CrSb (chromium antimonide) in P63/mmc, (20-23) face; ML-DFT (r2SCAN); E_surf: 1.2 J m⁻²
NiTeO3 (nickel tellurite) in Pnma; ML-DFT (r2SCAN); formation energy from the elements: -1.1 eV per atom
ZnY2Te4(121) slab in Pnma, from the bulk band edges; ML-hybrid DFT (HSE06); valence band maximum below the vacuum level: 5.7 eV
CaMg2Ir2Pt4O18 in P42/mnm; ML-DFT (r2SCAN); G-modulus: 81 GPa